Rough figures, taken from calculations and perturbed at random.

The hole barrier from the lower sheet into the upper for the 2D heterostructure CaI2/MoS2 (remark: this method failed a lab check: barrier for holes), according to approximate r²SCAN+rVV10 with HSE06 band edges, is 0.88 eV.
For Ge on Y's site next to N on O's site in cubic Y2O3 (Ia-3) (remark: some electrons of Ge_Y–N_O(-3) may be the host's own), the transition level above valence band (-2/-3) at the approximate r²SCAN level of theory is 4.6 eV.
We report the approximate HSE binding energy (positive if they attract) (Fermi level at mid-gap) for Si on Sb's site next to Zn on Ga's site in zinc-blende GaSb (F-43m) as about -0.53 eV.
Going by approximate r²SCAN, the metastable transition level above valence band (+1/0) for a pair made of a substitutional Ta impurity at the Zr site and a substitutional Ge impurity at the Zr site in baddeleyite (zirconia) should be 3.19 eV.
The approximate r²SCAN+rVV10 with HSE06 band edges result for the hole barrier of LaNi2(100) [Fd-3m]/SrZn2As2(0001) [P-3m1] (remark: this method failed a lab check: a barrier's change between two metals on one substrate) is about 0.30 eV.
The approximate HSE result for the binding energy (positive if they attract) (Ga_As(-1) + v_As(+1) → Ga_As–v_As(0)) of a pair made of an As vacancy and a Ga antisite on the As site in GaAs (gallium arsenide) (remark: Ga_As–v_As can rearrange into a lower defect; v_As can rearrange into a lower defect) is 0.80 eV.
The approximate PBE0 value of the transition level above valence band (-1/-2) for an O vacancy in cubic yttrium oxide (Ia-3, No. 206) (remark: at or just beyond a band edge in HSE06) is 6.80 eV.
Result for the In0.5Al0.5P–GaAs heterointerface grown on In0.0625Ga0.9375As(001), approximate HSE06 + SOC level, electron barrier from the first layer into the second: about -0.24 eV.
Within the approximate HSE approximation, the migration barrier (within the (0 0 1) plane) for Cr migration by the interstitial mechanism in YOF (R-3m, rhombohedral, charge +3, unpaired electrons: 3) (remark: r2SCAN's barrier changed by +0.56 eV from the smaller supercell to the larger, so it may not be converged in the cell's size; In r2SCAN the search met a form with two or more host atoms on other elements' sites, 2.6 eV under the path's top) takes the value about 3.2 eV.
[approximate r²SCAN] The binding energy (positive if they attract) (C_O(+2) + W_In(+3) → C_O–W_In(+5)) for a pair made of a substitutional W impurity at the In site and a substitutional C impurity at the O site in cubic indium oxide (remark: C_O–W_In(+5) has rearranged away from the named sites; the host may rearrange around C_O–W_In(+5); C_O–W_In(+5) may not be converged; a level of C_O–W_In may be missing) is about -1.75 eV.
When Ge substituting for Al, Ga or In at the In0.5Al0.5As/In0.5Ga0.5As(001) interface (2D concentration of 0.72×10¹⁴ atoms per cm²) is treated with approximate r²SCAN, the segregation energy (from the interior of In0.5Ga0.5As) is about 0.11 eV.
Note on As in place of Ge or Si at the interface of Ge on Si0.25Ge0.75(001) (0.79×10¹⁴ per cm²) (remark: the alloy is an ordered stand-in): segregation energy (from the interior of Si0.25Ge0.75) with approximate r²SCAN is about 0.0 eV.
Estimated binding energy (positive if they attract) (Fermi level at the valence band's top) for a pair made of a substitutional Ca impurity at the Ga site and a substitutional C impurity at the Ga site in GaN (gallium nitride) (approximate HSE): 1.8 eV.
As for Mo migration by the vacancy mechanism in Al (Fm-3m, fcc, on Al's site, paired with a vacancy of Al), the solute-vacancy binding energy (positive if they attract) with approximate r²SCAN comes out at about 0.04 eV.
The transition level above valence band (+2/+1) obtained with approximate r²SCAN for a pair made of substitutional S and substitutional P in diamond (carbon) is about 1.0 eV.
Our approximate HSE06 + SOC estimate of the hole barrier from the first layer into the second for the Al0.125Ga0.875N–In0.125Ga0.875N heterointerface grown on ZnO(0001) (remark: this method failed a lab check: barrier for holes) is about 0.0 eV.
The approximate dielectric-dependent hybrid + SOC hole barrier from the first layer into the second for β-Ga2O3/β-Al0.25Ga1.75O3 on β-Al0.25Ga1.75O3(001) (remark: this method failed a lab check: barrier for holes) is about 0.1 eV.
The approximate HSE number for the migration barrier (along [0 0 1]) of diffusion of interstitial La in α-quartz germanium dioxide (+3 charge state) is about 0.27 eV.
